Estimates for ideal, clean interfaces

compound	theory	remark	work of separation [J/m²]
F-43m ZrCoBi(110) with an I4/m Ti5Te4(110) overlayer	ML-estimated r²SCAN+rVV10	this method failed a lab check: work of separation	1.32
Fm-3m LiBr(100) with a Fd-3m Si(100) overlayer	ML-estimated r²SCAN+rVV10	-	0.35
I4/mcm CuAl2(211) with a P4/mmm TiAlN2(110) [rock salt (100)] overlayer	ML-estimated r²SCAN+rVV10	-	1.52
Fm-3m Ni(100) on P4/nmm CaHCl(001)	ML-estimated r²SCAN+rVV10	this method failed a lab check: work of separation	0.49